{"formula": "CaY4Hf2Mg3S14", "sg": "P-1", "xc": "ML-r2SCAN meta-GGA", "transverse sound velocity [km/s]": 2.85}
{"formula": "Ca6Te5Se", "sg": "C2/m", "xc": "ML-r²SCAN+rVV10", "transverse sound velocity [km/s]": 2.59}
{"formula": "Mn6ZrSi4", "sg": "P-6m2", "xc": "ML-r2SCAN meta-GGA", "transverse sound velocity [km/s]": 4.08}
{"formula": "Mo2MnTi4Hf4", "sg": "I4mm", "xc": "ML-r2SCAN meta-GGA", "transverse sound velocity [km/s]": 2.15}
{"formula": "Hg3SeS2", "sg": "Fdd2", "xc": "ML-r²SCAN+rVV10", "transverse sound velocity [km/s]": 1.26}
{"formula": "MgCoB4", "sg": "Pbam", "xc": "ML-r2SCAN meta-GGA", "transverse sound velocity [km/s]": 6.20}
{"formula": "Cr8TiAg3S16", "sg": "C2", "xc": "ML-r2SCAN meta-GGA", "transverse sound velocity [km/s]": 2.66}
{"formula": "IrRh3Sc2", "sg": "R-3m", "xc": "ML-r2SCAN meta-GGA", "transverse sound velocity [km/s]": 2.87}
{"formula": "TaTi2C3", "sg": "P-3m1", "xc": "ML-r2SCAN meta-GGA", "transverse sound velocity [km/s]": 5.16}
{"formula": "Ga6CuNi", "sg": "Cmmm", "xc": "ML-r2SCAN meta-GGA", "transverse sound velocity [km/s]": 2.25}
{"formula": "CrZn16Sm3Ca4B12", "sg": "I41/acd", "xc": "ML-r2SCAN meta-GGA", "transverse sound velocity [km/s]": 3.53}
{"formula": "PtMnSb6", "sg": "C2/m", "xc": "ML-r²SCAN+rVV10", "transverse sound velocity [km/s]": 2.19}
{"formula": "PbMnBa", "sg": "P63mc", "xc": "ML-r2SCAN meta-GGA", "transverse sound velocity [km/s]": 1.80}
{"formula": "ZrZnMgO4", "sg": "Imma", "xc": "ML-r2SCAN meta-GGA", "transverse sound velocity [km/s]": 3.85}
{"formula": "Ga4In2Hf2Yb", "sg": "P-3m1", "xc": "ML-r2SCAN meta-GGA", "transverse sound velocity [km/s]": 2.11}
{"formula": "Ir3BeCa", "sg": "P-4m2", "xc": "ML-r2SCAN meta-GGA", "transverse sound velocity [km/s]": 2.20}